Machine-learning estimates, not calculations

Crystal  Space group  Case  Method  Remark  Result
alpha-Al2O3  R-3c  one Be atom in an interstitial position as a nearest neighbour of F on the O sublattice  estimated HSE06  shallow levels aren't counted  location of ε(+1/-1) above the valence band edge 7.11 eV
HfO2  Pca21  nearest-neighbor pair of Ca at a Hf site and Ca on the Hf site  ML-HSE06  shallow levels aren't counted  E(+1/0) − E_VBM 0.5 eV
β-Ga2O3  -  La on Ga's site next to Zr on Ga's site  ML-HSE06  shallow levels aren't counted  transition level for +2/+1 relative to the VBM 0.32 eV
wurtzite AlN  -  Li at a site normally held by Al and the As_N substitutional defect side by side  ML-HSE06  shallow levels aren't counted  +4/+3 thermodynamic level (from VBM) 0.69 eV
cubic BAs  F-43m  complex of a Mg atom occupying a B site and W in place of one B atom  ML-estimated HSE06  shallow levels aren't counted  E(+1/0) − E_VBM 1.08 eV
4H-SiC  P63mc  N_i interstitial beside a Pt_C substitution  estimated HSE06  shallow levels aren't counted  -1/-2 level relative to the VBM 3.02 eV
bixbyite In2O3  Ia-3  complex of a F_i interstitial and a nickel atom at an interstitial site  estimated HSE06  shallow levels aren't counted  ε(+1/0) − E_V 2.43 eV
rhombohedral LaAlO3  R-3c  nearest-neighbour pair of an empty La lattice site and Y occupying one La site  ML-HSE06  shallow levels aren't counted  E(-1/-2) − E_VBM 0.77 eV
monoclinic ZrO2  -  substitutional B on the Zr sublattice paired with an O_i interstitial  ML-estimated HSE06  shallow levels aren't counted  transition level above valence band (+2/+1) 0.68 eV
tungstenite (WS2)  P63/mmc  F on S's site next to Sc on W's site  estimated HSE06  shallow levels aren't counted  transition level above valence band (0/-1) 0.18 eV
quartz (SiO2)  P3221  one Hf atom in place of a host Si atom and P on the O sublattice on neighbouring sites  estimated HSE06  shallow levels aren't counted  ε(0/-1) − E_V 4.04 eV
MgO  Fm-3m  substitutional B on the Mg site and the C-on-O substitution side by side  ML-HSE06  shallow levels aren't counted  ε(+5/+3) above the valence band maximum 1.46 eV